Estimated by a model fitted to DFT

* Hf3Ge(100)/Re(10-11): ML-predicted r2SCAN+rVV10 work of separation 4.7 J/m²